Note: every value here is a machine-learned estimate of the named method's result; none was calculated or measured. Some random noise has been added.

The segregation energy (minimum dopant energy over interface sites minus its energy within the semiconductor) obtained with ML-predicted r2SCAN for a single Ti interstitial sitting between the ScAs (rock salt) film and the Si(001) surface (remark: an idealized interface) is -1.01 eV.
If you need the best-site segregation energy for the Sb-on-Ge substitution at the junction of Ga (α-gallium) and Ge(001) (remark: an idealized interface), ML-predicted r2SCAN gives -1.2 eV.
Next is Se occupying one Si site at an interface site in the Zn/Si(111) stack (remark: an idealized interface), where ML-predicted r2SCAN puts the segregation energy (energy change on moving the dopant from inside the semiconductor to its most stable interface site) at about -2.2 eV.
What does ML-predicted r2SCAN give for the energy of segregation (dopant at the optimal interface site minus dopant in the semiconductor) of an extra Zr atom between lattice sites at the junction of WSi2 and Ge(001) (remark: an idealized interface)? -3.21 eV.
The predicted bulk-to-interface transfer energy (dopant energy at the best interface site minus that in the semiconductor) for Zn on the Si sublattice at the buried interface of amorphous Al0.9Mg0.1O1.45-covered SiGe(001) (remark: an idealized interface; a learned potential made the glass), using ML-predicted r2SCAN, is about -0.3 eV.
ML-predicted r2SCAN puts the interfacial segregation energy for an extra Ni atom between lattice sites at the plane of contact between LaZn and Si(001) (remark: an idealized interface) at -1.6 eV.
The ML-predicted r2SCAN result for the minimum segregation energy (interface minus semiconductor interior, at the most favourable site) of one B atom in an interstitial position in the interfacial region of Mo3Si/Si(110) (remark: an idealized interface) is about -3.7 eV.
Modelling a single vanadium interstitial sitting between the Mo3Ge film and the Si(001) surface (remark: an idealized interface) with ML-predicted r2SCAN, one finds that the segregation energy is -2.7 eV.
The ML-predicted r2SCAN functional places the minimum segregation energy (interface minus semiconductor interior, at the most favourable site) for a single Zn atom replacing Si in the interfacial region of ErSi/SiGe(001) (remark: an idealized interface) at -1.47 eV.
Within ML-predicted r2SCAN, the best-site segregation energy for the S-on-Si substitution at the interface of SiGe(110) with an overlayer of NbGe2 (CrSi2 type) (remark: an idealized interface) comes to -2.0 eV.
For the interfacial segregation energy (energy at the preferred interface site, taking the semiconductor interior as zero) for one vanadium atom in an interstitial position at the boundary between Si(111) and a film of LaRh3 (relaxed from COD 1539391) (remark: an idealized interface), the ML-predicted r2SCAN value is -2.6 eV.
For interstitial vanadium at the ScNi2Ga/Ge(001) interface (remark: an idealized interface), the ML-predicted r2SCAN best-site segregation energy is -2.19 eV.
Density functional theory with ML-predicted r2SCAN puts the segregation energy for Te occupying one Si site placed at the TiAl (L10)-on-Si(110) interface (remark: an idealized interface) at about -2.8 eV.
For reference, the ML-predicted r2SCAN dopant segregation energy (positive if the dopant prefers the semiconductor interior to every interface site) for the Re/Si(110) interface with an extra C atom between lattice sites (remark: an idealized interface) is about -2.0 eV.
ML-predicted r2SCAN puts the segregation energy (best interface site versus semiconductor bulk, negative values favour pile-up) for substitutional Bi on the Si site at the boundary between Si(001) and a film of amorphous Y2O3 (remark: an idealized interface; a learned potential made the glass) at -1.0 eV.
In the case of B on a host lattice site at the boundary between Si(001) and a film of amorphous HfSiO4 (remark: an idealized interface; a learned potential made the glass), the dopant segregation energy (best interface site relative to the semiconductor interior, negative if the interface is preferred) from ML-predicted r2SCAN is about -0.5 eV.
